{"formula": "non-crystalline Ge₂₄Sb₂₉S₄₇", "xc": "ML-r²SCAN+rVV10", "remark": "a learned potential made the glass", "mean coordination": 2.8}
{"formula": "non-crystalline Ge₁₆Si₄₃Te₄₁", "xc": "ML-r²SCAN+rVV10", "remark": "a learned potential made the glass", "mean coordination": 3.1}
{"formula": "amorphous B33Te67", "xc": "ML-r²SCAN+rVV10", "remark": "a learned potential made the glass", "mean coordination": 3.2}
{"formula": "non-crystalline Sb₄Se₁₇S₇₉", "xc": "ML-r²SCAN+rVV10", "remark": "a learned potential made the glass", "mean coordination": 2.1}
{"formula": "non-crystalline Co₃₁Si₆₃P₆", "xc": "ML-DFT-r2SCAN", "remark": "a learned potential made the glass", "mean coordination": 9.1}
{"formula": "non-crystalline Al₂₄C₆₂H₁₄ (2.137 g/cm3)", "xc": "ML-r²SCAN+rVV10", "remark": "a learned potential made the glass; the potential biases the coordination", "mean coordination": 3.6}
{"formula": "non-crystalline Ta₃₆N₆₄ (2.426 g/cm3)", "xc": "ML-r²SCAN+rVV10", "remark": "a learned potential made the glass; the potential biases the coordination", "mean coordination": 4.6}
{"formula": "a-Al₄₃Ti₃₆Zr₂₁", "xc": "ML-DFT-r2SCAN", "remark": "a learned potential made the glass", "mean coordination": 12.1}
{"formula": "a-Co₆₂Y₃₃Nb₅", "xc": "ML-DFT-r2SCAN", "remark": "a learned potential made the glass", "mean coordination": 11.8}
{"formula": "a-Fe₆₀W₁₈B₂₂", "xc": "ML-DFT-r2SCAN", "remark": "a learned potential made the glass", "mean coordination": 12.1}
{"formula": "non-crystalline In₃₀Ge₆₀Te₁₀", "xc": "ML-r²SCAN+rVV10", "remark": "a learned potential made the glass", "mean coordination": 4.4}
{"formula": "non-crystalline As₁₅Te₈₅", "xc": "ML-r²SCAN+rVV10", "remark": "a learned potential made the glass", "mean coordination": 2.3}
{"formula": "a-Zr₈₁Na₁₆C₃ (2.479 g/cm3)", "xc": "ML-r²SCAN+rVV10", "remark": "a learned potential made the glass; the potential biases the coordination", "mean coordination": 8.8}
{"formula": "a-Fe₈₄Ni₇B₉", "xc": "ML-DFT-r2SCAN", "remark": "a learned potential made the glass", "mean coordination": 12.4}
{"formula": "a-Cu₅₂Al₁₃Zr₅B₃₀", "xc": "ML-DFT-r2SCAN", "remark": "a learned potential made the glass", "mean coordination": 11.3}
{"formula": "a-W (2.799 g/cm3)", "xc": "ML-r²SCAN+rVV10", "remark": "a learned potential made the glass; the potential biases the coordination", "mean coordination": 8.4}
{"formula": "amorphous Al24Si11S36Se29", "xc": "ML-r²SCAN+rVV10", "remark": "a learned potential made the glass", "mean coordination": 3.3}
{"formula": "non-crystalline C₈₄H₁₆ (2.854 g/cm3)", "xc": "ML-r²SCAN+rVV10", "remark": "a learned potential made the glass; the potential biases the coordination", "mean coordination": 3.6}
{"formula": "non-crystalline Ga₃₅Sn₁₂Te₅₃", "xc": "ML-r²SCAN+rVV10", "remark": "a learned potential made the glass", "mean coordination": 3.3}
{"formula": "non-crystalline Sn₄₅Si₉Te₄₆", "xc": "ML-r²SCAN+rVV10", "remark": "a learned potential made the glass", "mean coordination": 3.0}
{"formula": "a-Fe₇₆B₇P₁₇", "xc": "ML-DFT-r2SCAN", "remark": "a learned potential made the glass", "mean coordination": 12.0}
{"formula": "non-crystalline W₄₆Ge₅₄", "xc": "ML-DFT-r2SCAN", "remark": "a learned potential made the glass", "mean coordination": 9.9}
{"formula": "non-crystalline C₅₅N₂₀H₂₅ (2.078 g/cm3)", "xc": "ML-r²SCAN+rVV10", "remark": "a learned potential made the glass; the potential biases the coordination", "mean coordination": 2.9}
{"formula": "a-Y₇₀B₃₀", "xc": "ML-DFT-r2SCAN", "remark": "a learned potential made the glass", "mean coordination": 11.2}